rhombohedral MnCO₂ (R3̄m, no. 166) (calculated at 300 K) was studied in ML-DFT-r2SCAN, where its median relaxation time τ of the heat carriers equals 3.6 ps.
Within ML-r²SCAN+rVV10, GeSiSe3 (P21/c) (at 300 K) is found to have a median relaxation time τ of the heat carriers of 13 ps.
triclinic BaNaMgSbO₅ (P1, no. 1) (calculated at 300 K) was studied in ML-DFT-r2SCAN, where its median relaxation time τ of the heat carriers equals 9 ps.
Within ML-DFT-r2SCAN, NaH3Se2O6 (P21/c) (at 300 K) is found to have a median relaxation time τ of the heat carriers of 5 ps.
La3ScO6 (C2/c) (at 300 K) was studied in ML-DFT-r2SCAN, where its median relaxation time τ of the heat carriers equals 12 ps.
Within ML-DFT-r2SCAN, tetragonal La₂EuS₄ (I4̄2d, no. 122) (calculated at 300 K) is found to have a median relaxation time τ of the heat carriers of 12 ps.
Within ML-r²SCAN+rVV10, orthorhombic Ag₂BiInTe₄ (Pmn2₁, no. 31) (calculated at 300 K) is found to have a median relaxation time τ of the heat carriers of 10 ps.
CsTlZn3Cd6Hg6Se17 (P21) (at 300 K) was studied in ML-DFT-r2SCAN, where its median relaxation time τ of the heat carriers equals 6 ps.
monoclinic Sr₂(CN₂)Cl₂ (C2/c, no. 15) (calculated at 300 K) was studied in ML-DFT-r2SCAN, where its median relaxation time τ of the heat carriers equals 7 ps.
Within ML-r²SCAN+U, Ca3MgFe8F24 (Fmm2) (at 300 K) is found to have a median relaxation time τ of the heat carriers of 3.7 ps.
Within ML-DFT-r2SCAN, Rb2TiF6 (P42/mnm) (at 300 K) is found to have a median relaxation time τ of the heat carriers of 1.4 ps.
tetragonal Gd₂Mn₂O₃S₂ (I4/mmm, no. 139) (calculated at 300 K) was studied in ML-DFT-r2SCAN, where its median relaxation time τ of the heat carriers equals 1.9 ps.
monoclinic Mg₂TlGa₂FeS₇ (C2/m, no. 12) (calculated at 300 K) was studied in ML-r²SCAN+rVV10, where its median relaxation time τ of the heat carriers equals 2.1 ps.
Within ML-r²SCAN+rVV10, rhombohedral Zn₃Ga₂Se₆ (R3, no. 146) (calculated at 300 K) is found to have a median relaxation time τ of the heat carriers of 56 ps.
Within ML-r²SCAN+rVV10, orthorhombic CsHoZnSe₃ (Cmcm, no. 63) (calculated at 300 K) is found to have a median relaxation time τ of the heat carriers of 10 ps.
Within ML-DFT-r2SCAN, orthorhombic Bi₂SO₆ (Pnnm, no. 58) (calculated at 300 K) is found to have a median relaxation time τ of the heat carriers of 2.9 ps.
trigonal BePdTeO₆ (P3̄1c, no. 163) (calculated at 300 K) was studied in ML-DFT-r2SCAN, where its median relaxation time τ of the heat carriers equals 23 ps.
Zr3O3N2 (Cmcm) (at 300 K) was studied in ML-DFT-r2SCAN, where its median relaxation time τ of the heat carriers equals 19 ps.
rhombohedral Co₂TcO₄(OH)₃ (R3̄, no. 148) (calculated at 300 K) was studied in ML-r²SCAN+U, where its median relaxation time τ of the heat carriers equals 9 ps.
Within ML-r²SCAN+rVV10, rhombohedral YZnAsSe (R3̄m, no. 166) (calculated at 300 K) is found to have a median relaxation time τ of the heat carriers of 17 ps.
Within ML-DFT-r2SCAN, triclinic Rb₂Mg₄TeO₈ (P1, no. 1) (calculated at 300 K) is found to have a median relaxation time τ of the heat carriers of 8 ps.
Within ML-DFT-r2SCAN, cubic WTeS (F4̄3m, no. 216) (calculated at 300 K) is found to have a median relaxation time τ of the heat carriers of 39 ps.
Within ML-DFT-r2SCAN, rhombohedral Zn₄MnS₅ (R3m, no. 160) (calculated at 300 K) is found to have a median relaxation time τ of the heat carriers of 89 ps.
orthorhombic Mg₆Te₃RuO₁₇ (Amm2, no. 38) (calculated at 300 K) was studied in ML-DFT-r2SCAN, where its median relaxation time τ of the heat carriers equals 13 ps.
Ag2ScAlTe4 (I-4) (at 300 K) was studied in ML-r²SCAN+rVV10, where its median relaxation time τ of the heat carriers equals 14 ps.
Ac2Te3 (P21/m) (at 300 K) was studied in ML-r²SCAN+rVV10, where its median relaxation time τ of the heat carriers equals 15 ps.
Within ML-r²SCAN+rVV10, rhombohedral CsLaS₂ (R3̄m, no. 166) (calculated at 300 K) is found to have a median relaxation time τ of the heat carriers of 12 ps.
Within ML-DFT-r2SCAN, monoclinic Ba₂WO₅ (C2, no. 5) (calculated at 300 K) is found to have a median relaxation time τ of the heat carriers of 6 ps.
orthorhombic Ba₅PoSeS₃ (Immm, no. 71) (calculated at 300 K) was studied in ML-r²SCAN+rVV10, where its median relaxation time τ of the heat carriers equals 19 ps.
Within ML-DFT-r2SCAN, monoclinic BaWSeO₅F₂ (P2₁/c, no. 14) (calculated at 300 K) is found to have a median relaxation time τ of the heat carriers of 2.8 ps.
Within ML-DFT-r2SCAN, monoclinic CuCrMo₂O₈ (C2/c, no. 15) (calculated at 300 K) is found to have a median relaxation time τ of the heat carriers of 4 ps.
monoclinic Ca₂MgB₁₂O₂₁ (Pm, no. 6) (calculated at 300 K) was studied in ML-DFT-r2SCAN, where its median relaxation time τ of the heat carriers equals 3.0 ps.